Surrogate-model predictions

Q: What does ML-predicted r2SCAN+rVV10 give for PdTe(10-10) grown on NdB<sub>6</sub>(111)?
A: The work of separation (WoS) is 0.8 J m⁻².

Q: What does ML-predicted r2SCAN+rVV10 give for I4/mmm VNi3(001) on Pnma CaSnO3(010) (remark: this method failed a lab check: work of separation)?
A: The work of separation (WoS) is 3.4 J m⁻².

Task: estimate the ML-predicted r2SCAN+rVV10 result for Co<sub>2</sub>MnSi(211) grown on ScBO<sub>3</sub>(10-14) (remark: this method failed a lab check: work of separation).
Answer: work of separation (WoS) 1.1 J m⁻²

Task: estimate the ML-predicted r2SCAN+rVV10 result for Pnma Nb2C(011) on I-42m Cu2ZnGeSe4(001) (remark: this method failed a lab check: work of separation).
Answer: work of separation (WoS) 1.9 J m⁻²

Task: estimate the ML-predicted r2SCAN+rVV10 result for Ru<sub>2</sub>B<sub>3</sub>(10-12) grown on NbSe<sub>2</sub>(0001).
Answer: work of separation (WoS) 1.5 J m⁻²

Q: What does ML-predicted r2SCAN+rVV10 give for the Ni<sub>2</sub>B(112) (CuAl2 structure)/Ce(001) interface (remark: this method has passed no lab check, and failed one on pairs that react)?
A: The interfacial cleavage energy is 3.9 J m⁻².

Q: What does ML-predicted r2SCAN+rVV10 give for Pd<sub>3</sub>S(110) grown on Mn<sub>2</sub>Au(103)?
A: The work of separation (WoS) is 2.8 J m⁻².

Task: estimate the ML-predicted r2SCAN+rVV10 result for Zr<sub>5</sub>Si<sub>3</sub>(10-10) grown on LaZn(100).
Answer: work of separation (WoS) 2.9 J m⁻²

Q: What does ML-predicted r2SCAN+rVV10 give for Fe(100) grown on NdSe<sub>2</sub>(100) (remark: this method failed a lab check: work of separation)?
A: The work of separation (WoS) is 1.9 J m⁻².

Task: estimate the ML-predicted r2SCAN+rVV10 result for Zr<sub>2</sub>Ni(101) grown on α-W(100).
Answer: work of separation (WoS) 5.2 J m⁻²

Task: estimate the ML-predicted r2SCAN+rVV10 result for AuZn(110) grown on SrCaSi(100) (remark: this method failed a lab check: work of separation).
Answer: work of separation (WoS) 2 J m⁻²

Task: estimate the ML-predicted r2SCAN+rVV10 result for hexagonal BN(0001) grown on BaZrN<sub>2</sub>(001).
Answer: work of separation (WoS) 0.4 J m⁻²